MgEr deposited on Si(110)
functional: ML-r2SCAN with HSE06 band edges
remark: this method failed a lab check; 4f levels left out
electron Schottky barrier: 0.36 eV